Approximate values: calculated results with some random noise added.

The approximate HSE06 data give the Em along [0 1 0] for bromine interstitial migration in ordered crystalline ZnGaInO4 (q = -1) (remark: r2SCAN's barrier changed by -0.40 eV from the smaller supercell to the larger, so it may not be converged in the cell's size; In r2SCAN another form that isn't compact lies up to 0.2 eV below the one that the barrier counts from) as about 1.3 eV.
Within the approximate r2SCAN approximation, the free energy change per solute atom on segregation from the bulk to grain boundaries for Ru with Sb in solid solution (500 K) takes the value about -0.82 eV.
Approximate HSE06+SOC puts the energy of segregation from the bulk for a substitutional phosphorus impurity at the amorphous-Co0.50Si0.50-on-Si contact (sample 1, atomic plane 2, Si site 2, first shell of 1 Co and 4 Si) at -0.9 eV.
Approximate r2SCAN predicts the 3D migration energy Em (upper bound) for magnesium interstitial migration in θ-Al2O3 (q = +2) to be 1.86 eV.
Property: complex binding energy (N(O)^{4+} + Si(In)^{1+} ⇌ (N(O)-Si(In))^{5+}, positive means attraction); system: oxygen-site nitrogen neighboring indium-site silicon in cubic In2O3 (remark: N_O–Si_In(+5) has rearranged away from the named sites; N_O–Si_In(+5) may not be converged; the host may rearrange around N_O–Si_In(+5)); approximate r2SCAN value: 0.1 eV.
In the case of aluminum on a lattice site neighboring arsenic on a lattice site in diamond (C), the complex binding energy (Al(C)^{1+} + As(C)^{1+} ⇌ (Al(C)-As(C))^{2+}, positive means attraction) from approximate HSE06 is about 0.36 eV.
Evaluating the complex binding energy (neutral defects, positive means attraction) for cadmium-site indium neighboring a vacancy on the cadmium sublattice in zinc-blende CdTe (F-43m) with approximate HSE06 gives 0.93 eV.
With approximate HSE06, the metastable trap depth Ec − Et (1+/0) for Mg on Zn's site next to S on O's site in wurtzite ZnO (P63mc) is 2.86 eV.
Estimated ΔSBH for electrons for sample 3 of an amorphous Mo0.33Si0.67 contact on Si with the Sn dopant next to 7 Si at void site 1 of the film (approximate HSE06+SOC): about -0.04 eV.
The complex binding energy (Y(Zr)^{1-} + H(i)^{1+} ⇌ (Y(Zr)-H(i))^{0}, positive means attraction) obtained with approximate HSE06 for zirconium-site yttrium neighboring hydrogen in an interstitial position in ordered Hf0.5Zr0.5O2 (Pc, long-range-ordered alloy) is 0.2 eV.
Estimated hole barrier height for Ru2Si on Si(111), with segregated Ca (remark: this method failed its lab check) (approximate r²SCAN with HSE06 band edges): about 0.54 eV.
This section concerns oxygen-site nitrogen neighboring hafnium-site yttrium in ferroelectric orthorhombic HfO2, whose ΔE relative to the closest pair (lowest found, q = -2, d = 4.22 Å) in approximate r2SCAN is about -0.25 eV.
The approximate HSE06+SOC result for the ΔSBH for electrons of a substitutional arsenic impurity at the amorphous-Mo0.33Si0.67-on-Si contact (sample 1, atomic plane 1, Si site 1, first shell of 1 Mo and 4 Si) is 0.06 eV.
Our approximate PBE0 estimate of the trap level Et − Ev (0/1−) for hafnium-site indium neighboring hafnium-site zirconium in baddeleyite-type HfO2 is about 0.36 eV.
The approximate r2SCAN number for the diffusivity activation energy EA of migration of the Ni(Mo)–V(Mo) pair in bcc Mo is about 4.50 eV.
System: indium-site magnesium neighboring a vacancy on the phosphorus sublattice in ZB InP; functional: approximate HSE06; complex binding energy (neutral defects, positive means attraction): 1.4 eV.
Q: What is the approximate r2SCAN highest TS energy among impurity hops for migration of the B(In)–V(In) pair in bixbyite In2O3 (q = -3)? A: about 1.68 eV.
